Co18Ti6Li7B7 (space group No. 7) / ML-r²SCAN / intrinsic resistivity at 300 K 40.9 micro-ohm cm
Sr3Li7Al7ZnGa17 (space group Cm) / ML-PBEsol with spin–orbit coupling / intrinsic resistivity at 300 K 32.6 micro-ohm cm
AuS7Al4 (space group P-3m1) / ML-r²SCAN / intrinsic resistivity at 300 K 85 micro-ohm cm
Pt8In7Ti7Ta (space group No. 129) / ML-r²SCAN / intrinsic resistivity at 300 K 57 micro-ohm cm
Sr5Zn2P2Au5 (space group No. 123) / ML-PBEsol with spin–orbit coupling / intrinsic resistivity at 300 K 44.7 micro-ohm cm
Ti6Zn3Cu18Ge5C (space group P1) / ML-r²SCAN / intrinsic resistivity at 300 K 60 micro-ohm cm
Cr2VTi7ScB11 (space group No. 156) / ML-GGA-PBEsol / intrinsic resistivity at 300 K 33.0 micro-ohm cm
AgCoTi4 (space group No. 123) / ML-PBEsol with spin–orbit coupling / intrinsic resistivity at 300 K 31.1 micro-ohm cm
MgSi9Ge3Ir4Pt3 (space group No. 1) / ML-PBEsol with spin–orbit coupling / intrinsic resistivity at 300 K 57 micro-ohm cm
Al2Cu3V (space group No. 194) / ML-r²SCAN / intrinsic resistivity at 300 K 38.7 micro-ohm cm
Ni4Ti5P4 (space group No. 87) / ML-r²SCAN / intrinsic resistivity at 300 K 60 micro-ohm cm
BiSnIn3La4As2 (space group No. 122) / ML-r²SCAN / intrinsic resistivity at 300 K 76 micro-ohm cm
Zr6CuN4 (space group No. 63) / ML-GGA-PBEsol / intrinsic resistivity at 300 K 59 micro-ohm cm
SrCuGe2Pt3 (space group No. 123) / ML-PBEsol with spin–orbit coupling / intrinsic resistivity at 300 K 30.3 micro-ohm cm
Ti3SiSb2Se8 (space group No. 25) / ML-GGA-PBEsol / intrinsic resistivity at 300 K 99 micro-ohm cm
TiBe12Sb3Pd8 (space group No. 12) / ML-r²SCAN / intrinsic resistivity at 300 K 30.4 micro-ohm cm